Ag2BiGaTe4 [#42] was studied in ML-r²SCAN+rVV10, where its bulk modulus equals 40.8 GPa.
Within ML-r²SCAN, YLi3Au4 [P-3m1] is found to have a bulk modulus of 68 GPa.
Within ML-r²SCAN+D4, CuHf3Ru4ScSe12 [#1] is found to have a bulk modulus of 81 GPa.
Within ML-r²SCAN, Ag5Au4Ba24Ni6Sc16 [#12] is found to have a bulk modulus of 19.5 GPa.